Rough figures, taken from calculations and perturbed at random

Calculations on the Be_Si-Sc_Si complex in 4H-SiC with approximate HSE06 (remark: Be_Si–Sc_Si can rearrange into a lower defect) yield a thermodynamic -2/-3 level above the valence band of 1.56 eV.
Calculations on Lu on the Hf sublattice and a vacant O site side by side in m-HfO2 with approximate HSE06 yield a transition level above valence band (0/-1) of 4.04 eV.